We used a machine-learned model to estimate what the named method would give for every value below; these are not calculations or measurements. Some random noise has been added.

In surrogate HSE06, the complex binding energy (sum of the two neutral formation energies minus that of the neutral pair) associated with the 1NN complex of a single S atom replacing O with Se occupying one O site in θ-Al2O3 is about -1.2 eV.
For the binding energy (drop in energy from two distant neutral defects to one neutral pair) for the N interstitial as a nearest neighbour of substitutional N on the O site in InGaZnO4, the surrogate HSE06 value is 2.30 eV.
We consider a complex of the Al_i defect and interstitial Mo at nearest-neighbour separation in 3C-SiC (remark: all defects neutral), for which the surrogate HSE06 pair binding energy is 2.0 eV.
The surrogate HSE06 binding energy (energy released when two neutral defects form a neutral pair) for one S atom in place of a host O atom and one F atom in place of a host O atom side by side in HfO2 (Pca21) is 0.14 eV.
Modelling an interstitial C atom adjacent to a single Ag interstitial in β-Si3N4 with surrogate HSE06, one finds that the neutral-pair binding energy is 3.4 eV.
Surrogate HSE06 | Cl at an interstitial site directly beside the As_O substitutional defect in tetragonal SrTiO3 | binding energy (neutral pair relative to its separate neutral parts, positive if bound) | 2.16 eV
In the case of the F_i defect and substitutional Cl on the O site in adjacent positions in the ZrO2 lattice, the neutral-state binding energy from surrogate HSE06 is 3.4 eV.
We consider the nearest-neighbour configuration of substitutional Sc on the Zn site and a single Ni interstitial in ZnSe (F-43m) (remark: all defects neutral), for which the surrogate HSE06 binding energy is 1.1 eV.
Within the surrogate HSE06 approximation, the pair binding energy for a defect pair in hafnon, HfSiO4 with F at an interstitial site next to the V_Hf defect (remark: all defects neutral) takes the value about 3.6 eV.
Entry for the Cl-on-O substitution paired with an empty Sn lattice site at nearest-neighbour distance in SnO (P4/nmm): surrogate HSE06 pair binding energy (neutral charge states, negative if unbound) = 1.6 eV.
[surrogate HSE06] The binding energy (cost of moving the two defects far apart, all species neutral) for a defect pair in Sc2O3 with an extra Zn atom between lattice sites next to substitutional C on the O site is 4.56 eV.
With the surrogate HSE06 functional, the defect-pair binding energy (all species neutral, positive for attraction) for the Ta_Si substitutional defect directly beside interstitial Zr in orthorhombic Si2N2O works out to about 1.3 eV.
In surrogate HSE06, the neutral-pair binding energy (positive when the pair is more stable than its separate neutral parts) associated with the Te vacancy with a single Sn atom replacing Zn as its nearest neighbour in zinc-blende ZnTe is 1.77 eV.
In surrogate HSE06, the neutral-pair binding energy associated with the Mo_i defect and Se substituting for O on neighbouring sites in ZrSiO4 is about 0.6 eV.
For Cd substituting for Mg next to the Bi_O substitutional defect in MgO (Fm-3m), we find the surrogate HSE06 complex binding energy (sum of the two neutral formation energies minus that of the neutral pair) to be 0.7 eV.
Evaluating the pair binding energy (energy of the isolated neutral defects minus that of the neutral pair) for a defect pair in cuprite Cu2O with interstitial Na next to interstitial C with surrogate HSE06 gives about 1.9 eV.
Turning to Cd occupying one Si site with Li at a site normally held by Si as its nearest neighbour in orthorhombic Si2N2O (remark: all defects neutral), the surrogate HSE06 pairwise binding energy amounts to about 2.2 eV.
Applied to Bi occupying one P site as a nearest neighbour of the N-on-P substitution in zinc-blende InP, surrogate HSE06 gives the binding energy (neutral pair relative to its separate neutral parts, positive if bound) as 0.5 eV.
